NiMg3S4 (space group Cmmm) by ML-r2SCAN => predicted least direct gap slope with log volume 1.0 eV
Gd2CaTiO6 (space group R-3) by ML-r²SCAN+U => predicted least direct gap slope with log volume -1.7 eV
C32H20Br4Cu2N2O8 (space group C2/m) by ML-r²SCAN+rVV10 => predicted least direct gap slope with log volume 0.3 eV
CLu2O4 (space group Pnma) by ML-r2SCAN => predicted least direct gap slope with log volume 1.5 eV
TlGdTe2 (space group R-3m) by ML-r²SCAN+rVV10 => predicted least direct gap slope with log volume 3.8 eV
Bi3MnO6 (space group Cmc2_1) by ML-r²SCAN+U => predicted least direct gap slope with log volume 0.8 eV
Sr2Ca2Al6O13 (space group P2_1/c) by ML-r2SCAN => predicted least direct gap slope with log volume -5.1 eV
RbCoTc2O8 (space group P3m1) by ML-r²SCAN+U => predicted least direct gap slope with log volume 0.6 eV
BaSr2MgCu2F12 (space group P-421c) by ML-r2SCAN => predicted least direct gap slope with log volume 0.6 eV
CsPbH3 (space group R3m) by ML-r2SCAN => predicted least direct gap slope with log volume 3.0 eV
HgC3NH4Cl2 (space group P-1) by ML-r²SCAN+rVV10 => predicted least direct gap slope with log volume 1.8 eV
LiMg2InS4 (space group P2/m) by ML-r2SCAN => predicted least direct gap slope with log volume -0.8 eV
Al2NbVTe6 (space group P-1) by ML-r2SCAN => predicted least direct gap slope with log volume 0.6 eV
Ba3Ra2CaTe6 (space group C2/m) by ML-r²SCAN+rVV10 => predicted least direct gap slope with log volume 2.0 eV
AgAl3As2S2 (space group P-4m2) by ML-r2SCAN => predicted least direct gap slope with log volume -1.8 eV
Na5MnO4 (space group Pmn2_1) by ML-r²SCAN+U => predicted least direct gap slope with log volume -1.0 eV
MoOF4 (molybdenum oxide tetrafluoride) (space group I4) by ML-r2SCAN => predicted least direct gap slope with log volume 0.7 eV
ErGdIn2O6 (space group P-3) by ML-r2SCAN (remark: 4f levels left out) => predicted least direct gap slope with log volume -4.0 eV
Ba3BCNCl2 (space group Pnma) by ML-r2SCAN => predicted least direct gap slope with log volume 1.6 eV
CaIn2Se4 (space group I422) by ML-r²SCAN+rVV10 => predicted least direct gap slope with log volume -0.5 eV
Sr5V3O12Cl (strontium chlorovanadate) (space group P6_3/m) by ML-r2SCAN => predicted least direct gap slope with log volume -0.6 eV
GeSeS (space group Pnna) by ML-r²SCAN+rVV10 => predicted least direct gap slope with log volume 1.5 eV
Pt3(P2O7)2 (space group P-1) by ML-r²SCAN+U => predicted least direct gap slope with log volume -0.5 eV
Ba5Te4S (space group Immm) by ML-r²SCAN+rVV10 => predicted least direct gap slope with log volume 2.0 eV
Ba2S3 (space group P2_1/m) by ML-r²SCAN+rVV10 => predicted least direct gap slope with log volume 1.1 eV
Ba3Sr3Si2PdO12 (space group P4mm) by ML-r2SCAN => predicted least direct gap slope with log volume -1.2 eV
BiCu3Mo4S12 (space group Im-3) by ML-r²SCAN+U => predicted least direct gap slope with log volume 0.2 eV
MgVBr4 (space group P2/m) by ML-r²SCAN+U+rVV10 => predicted least direct gap slope with log volume 0.5 eV
Ba2Mg(BO3)2 (space group C2/m) by ML-r2SCAN => predicted least direct gap slope with log volume -2.6 eV
SbOF (antimony(III) oxyfluoride) (space group Fddd) by ML-r2SCAN => predicted least direct gap slope with log volume 1.1 eV
CoTi4(PO4)6 (space group R-3) by ML-r²SCAN+U => predicted least direct gap slope with log volume -2.4 eV
LiCo5SO6F7 (space group P2) by ML-r²SCAN+U => predicted least direct gap slope with log volume 1.0 eV